Machine-learning estimates, not calculations

Task: estimate the ML-estimated HSE06 result for the Li_Hf-W_Hf pair in monoclinic HfO2 (P21/c) (remark: shallow levels aren't counted).
Answer: position of the +2/+1 level above the VBM 0.7 eV